- Cs2NaPSe4 [Fddd], (001) facet: ML-r²SCAN+rVV10 specific surface energy 0.21 J/m²